The Te self-interstitial (Te_{i}) in scandium tellurate (space group #136) was studied in ML-hybrid DFT (HSE06) (remark: further charges may be stable), where its transition level above valence band (+1/0) equals 3.03 eV.

Within ML-r2SCAN with HSE06 band edges, the vanadium vacancy (Vac_{V}) in Cu3VO6 (space group #2) (at the chemical potential limit most favorable to the defect) (remark: further charges may be stable) is found to have a formation energy with Fermi level in mid gap of 4.80 eV.

YCuAl2 (space group #63) was studied in ML-DFT (r2SCAN) (remark: without LO-TO splitting), where its highest zone-center phonon equals 341 cm-1.

Within ML-DFT (r2SCAN), lanthanum nickel borocarbide (space group #139) is found to have a resistivity at 300 K of 21.2 μΩ cm.